# ML estimates (not simulated directly)

crystalline Pt3MoN4 on amorphous Al2O3 by ML-DFT (r2SCAN) (remark: a learned potential made the glass; this method failed a lab check) → EWF 4.86 eV